Estimated by a model fitted to DFT

Nb on Hf's site next to Nb on Hf's site in m-HfO2 was studied in ML-estimated HSE06, where its binding energy of the -2 complex equals -0.09 eV.